Surrogate-model predictions

At the ML-r²SCAN+rVV10 level, Pnma ZrGe(001) on Fm-3m Co2MnSi(111) shows a W_sep of 4.05 J/m^2.